Estimates for ideal, clean interfaces

| Crystal | Theory | Remark | Interfacial work of separation [J m⁻²] |
|---|---|---|---|
| Ag(001) on ZnAl2O4(001) (spinel structure) | ML-r2SCAN+rVV10 | this method failed a lab check: a work of adhesion's change between two substrates | 0.81 |
| Fm-3m Ca(110) on Fm-3m Pd(111) | ML-r2SCAN+rVV10 | - | 3.26 |
| YbIn(110) on CdZnTe2(100) [zincblende (110)] | ML-r2SCAN+rVV10 | this method failed a lab check: work of separation | 1.25 |
| Fm-3m Co(100) on P63mc ZnS(10-10) [4H polytype] | ML-r2SCAN+rVV10 | this method failed a lab check: work of separation | 1.46 |
| NdZn(100) on Ti5Al2C3(0001) | ML-r2SCAN+rVV10 | - | 3.22 |
| corundum-structured Ga2O3(0001)/CuZn(110) interface | ML-r2SCAN+rVV10 | this method failed a lab check: a work of adhesion's change between two substrates | 1.42 |
| MgBe2N2(10-11) on InGaN2(100) [wurtzite (11-20)] | ML-r2SCAN+rVV10 | - | 1.23 |
| R-3m B6O(0001) on Fd-3m Si(100) | ML-r2SCAN+rVV10 | - | 3.19 |
| MgBr2(0001) on Al6Ge5(11-20) | ML-r2SCAN+rVV10 | - | 0.18 |
| C54-structured TiSi2(111)/Sr(001) interface | ML-r2SCAN+rVV10 | this method has passed no lab check, and failed one on pairs that react | 1.57 |
| MgAl2O4(111) on Ca3V2O8(11-2) | ML-r2SCAN+rVV10 | - | 2.07 |
| PtGe2(110) on Mo2GaC(0001) | ML-r2SCAN+rVV10 | - | 3.68 |
| TaB(010) on CaF2(111) | ML-r2SCAN+rVV10 | this method failed a lab check: work of separation | 1.1 |
| AlB2(0001) on cubic GeTe(110) | ML-r2SCAN+rVV10 | this method failed a lab check: work of separation | 0.83 |
| Y-terminated YB2(11−21)/CuAu(101) interface | ML-r2SCAN+rVV10 | this method has passed no lab check, and failed one on pairs that react | 2.51 |
| Fm-3m Co2MnSi(110) on Pm-3m PrMg(110) | ML-r2SCAN+rVV10 | - | 3.09 |